# Values estimated by a neural network

crystal, space group, method, remark, estimated band-gap energy [eV]
orthorhombic AgYSrTe3, "Cmcm, orthorhombic", ML-HSE06 hybrid DFT, -, 1.4
trigonal Sn2Er2Te5, "P-3m1, trigonal", ML-G0W0 with spin-orbit coupling, 4f levels left out, 0.9
monoclinic PaY2K2Se6, "C2/m, monoclinic", ML-GW (G0W0 from r²SCAN), -, 1.8
tetragonal Hg4SiO4, "P42/mmc, tetragonal", ML-HSE06 hybrid DFT, -, 2.0
monoclinic Fe2LiKCl8, "C2/m, monoclinic", ML-HSE06 hybrid DFT, -, 3.6
tetragonal cesium aluminate, "I-42d, tetragonal", ML-evGW0, -, 7.5
monoclinic MnNa2C4, "C2/m, monoclinic", ML-GW (G0W0 from r²SCAN), -, 1.1
monoclinic Hf3PbO8, "P2, monoclinic", ML-HSE06 hybrid DFT, -, 3.8